Values estimated by a neural network for known or invented materials (not calculations):

Crystal, Symmetry, Method, max. atomic moment [μ_B]
Ac3CoO6, Cmc21, ML-r2SCAN+U, 2.9
NaScV2O6, Pmc21, ML-DFT (r2SCAN), 0.7
Ba2Fe10Co5Cu5Mo4, P-1, ML-DFT (r2SCAN), 2.9
SrFe5 intermetallic, F-43m, ML-DFT (r2SCAN), 3.1